We used a machine-learned model to estimate what the named method would give for every value below; these are not calculations or measurements. Some random noise has been added.

The value we adopt for the surrogate HSE06 defect binding energy (pair and separate parts all uncharged, positive means bound) of N occupying one O site immediately neighbouring interstitial Zr in tetragonal SrTiO3 is 3.0 eV.
The surrogate r2SCAN prediction for the segregation energy (dopant energy at the best interface site minus that inside the semiconductor) of a single Nb interstitial where PtGe2 meets Si(110) (remark: an idealized interface) is -2.1 eV.
Using surrogate HSE06, we find that the pair dissociation energy (energy needed to split the neutral pair into isolated neutral defects) for substitutional Be on the Ti site paired with Zr on the Ti sublattice at nearest-neighbour distance in TiO2 (I41/amd) is 0.4 eV.
Note on a complex of Mg substituting for Si and the Na-on-Si substitution at nearest-neighbour separation in silicon: binding energy (separated minus paired, all defects neutral) with surrogate HSE06 is about 2.01 eV.
For the binding energy of Ge containing one Pt atom in place of a host Ge atom and one Ru atom in an interstitial position as nearest neighbours (remark: all defects neutral), surrogate HSE06 yields about 1.3 eV.
For Bi(0001) on La2O3(0001) (A-type sesquioxide structure) with B at a dose of 5.8e14 cm^-2 where the two meet (remark: not checked against measurements), we find the surrogate r2SCAN interfacial work of separation to be about 0.3 J/m2.
With exchange and correlation described by surrogate HSE06, the total binding energy (energy released on assembling the neutral cluster from isolated neutral defects) for the dopant-decorated vacancy AsAl3V in germanium is 2.9 eV.
If surrogate r2SCAN+rVV10 is used for an interface holding F at a dose of 8.4e14 cm^-2 between Ru(0001) and Ti-ended PbTiO3(100) (tetragonal perovskite structure) (remark: this method failed a lab check: a work of adhesion's change between two substrates), the resulting interfacial work of separation (both surfaces relaxed, impurity retained by the one that binds it more strongly) is 1.32 J/m2.
What does surrogate r2SCAN+rVV10 give for the relaxed work of separation (cost per unit area of detaching the film, with the impurity on the more favourable face) of the Au(001)/NaCl(110) (rock salt structure) interface after the addition of an amount of O equivalent to 0.62 ML (remark: this method failed a lab check: a work of adhesion's change between two substrates)? about 0.4 J/m2.
For reference, the surrogate r2SCAN interface segregation energy (lowest-energy interface site minus semiconductor bulk site) for the Pd interstitial at the interface between Sc and Ge(001) (remark: an idealized interface) is about -1.36 eV.
The value we adopt for the surrogate HSE06 pair binding energy of a single Te vacancy as a nearest neighbour of Ti on the Zn sublattice in ZnTe (F-43m) (remark: all defects neutral) is 0.70 eV.
For bulk 2H-WSe2 with Zr on the W sublattice sitting right next to a single Zn interstitial (remark: all defects neutral), the defect-pair binding energy at the surrogate HSE06 level of theory is about 2.0 eV.
For reference, the surrogate r2SCAN best-site segregation energy for Bi substituting for Si at the Si(001) face beneath a layer of TaS2 (remark: an idealized interface) is -2.4 eV.
The surrogate r2SCAN data give the interface segregation energy for the Sc interstitial at the Ge(110) face beneath a layer of C49-TiSi2 (remark: an idealized interface) as -2.5 eV.
The predicted binding energy (neutral pair relative to its separate neutral parts, positive if bound) for Ge (Fd-3m) with a single Cr interstitial sitting right next to Sr occupying one Ge site, using surrogate HSE06, is 2.0 eV.
